Machine-learning estimates for known or invented materials.

iron(III) fluoride (FeF₃) (C2/m) was studied in ML-r²SCAN+U and HSE06, where its clamped-ion dielectric permittivity ε(∞) equals 2.38.
ZnAl2SnO6 (Cm) was studied in ML-r²SCAN and r²SCAN+rVV10, where its clamped-ion dielectric permittivity ε(∞) equals 3.39.
Within ML-r²SCAN, BiSc₄CaP₇H₆O₂₃ (P-4) is found to have an electronic contribution to the dielectric constant from r2SCAN of 3.23.
Th₃Te₂S₄ (P4/nmm) was studied in ML-r²SCAN, where its clamped-ion dielectric permittivity ε(∞) equals 9.8.
Within ML-r²SCAN, SiTe8Se7O32 (P2/m) is found to have an electronic contribution to the dielectric constant from r2SCAN of 4.34.
Within ML-r²SCAN, Rb2SbF5 (Cmcm) is found to have a clamped-ion dielectric permittivity ε(∞) of 2.24.
Within ML-HSE06, on the structure from r²SCAN0, W₂CuGdO₈ (P2/c) is found to have an ion-clamped dielectric constant from the HSE06 hybrid functional of 5.03.
Within ML-HSE06, CaCl2·2H2O (C2/c) is found to have a clamped-ion dielectric permittivity ε(∞) of 2.50.
Within ML-HSE06, Ti₃Ac₄O₁₂ (I4/mmm) is found to have a clamped-ion dielectric permittivity ε(∞) of 4.83.
V₃NbMg₄F₁₆ (Immm) was studied in ML-HSE06, where its clamped-ion dielectric permittivity ε(∞) equals 2.23.
TiSn3F12 (P-1) was studied in ML-HSE06, where its clamped-ion dielectric permittivity ε(∞) equals 2.72.
Within ML-HSE06, InTi₃Cs₂As₅O₂₁ (P-1) is found to have a clamped-ion dielectric permittivity ε(∞) of 3.16.
Within ML-HSE06, BiTiLuO₅ (P1) is found to have a clamped-ion dielectric permittivity ε(∞) of 4.77.
SnHfBeO₅ (P2₁/c) was studied in ML-r²SCAN, where its electronic contribution to the dielectric constant from r2SCAN equals 3.86.
Li17Zr9N17 (P3m1) was studied in ML-r²SCAN, where its electronic contribution to the dielectric constant from r2SCAN equals 7.14.
TiGa₂Ba₃O₈ (P-3m1) was studied in ML-HSE06, where its clamped-ion dielectric permittivity ε(∞) equals 3.94.
Within ML-r²SCAN, MgB2C3 (C2/c) is found to have an electronic contribution to the dielectric constant from r2SCAN of 8.5.
C₃H₇NO₄ (Pna2₁) was studied in ML-r²SCAN, where its clamped-ion dielectric permittivity ε(∞) equals 2.41.
Within ML-HSE06, VRbF₃ (P-1) is found to have a clamped-ion dielectric permittivity ε(∞) of 2.27.
Sn₃Ba₂SrTe₆ (P-3m1) was studied in ML-r²SCAN, where its electronic contribution to the dielectric constant from r2SCAN equals 10.5.
Within ML-HSE06, CaH₂As₂O₇ (C2/c) is found to have a clamped-ion dielectric permittivity ε(∞) of 2.65.
Within ML-r²SCAN, yttrium sulfide (Y₂S₃) (R-3c) is found to have a clamped-ion dielectric permittivity ε(∞) of 5.60.
Within ML-HSE06, La3(FeO3)S3 (P-1) is found to have a clamped-ion dielectric permittivity ε(∞) of 5.62.
Within ML-HSE06, C2H4N4 (Cc) is found to have a clamped-ion dielectric permittivity ε(∞) of 2.44.